Calculated results with some random noise added

At the approximate HSE06 level, a single Sn atom replacing Hf as a nearest neighbour of the O_i defect in baddeleyite-type HfO2 shows a transition level below conduction band (+1/0) of 4.01 eV.